| Crystal | Symmetry | Method | Bulk modulus [GPa] |
|---|---|---|---|
| N3 Sc6 Zn1 | P2$_1$/m | ML-r2SCAN+rVV10 | 111 |